ML estimates for possibly hypothetical materials:

Crystal & Space group & Functional & Remark & top zone-centre optical mode [cm-1] \\
\hline
Na₂IrF₆ (sodium hexafluoroiridate(IV)) & P3̄1m, trigonal & ML-PBEsol+U & without LO-TO splitting & 580 \\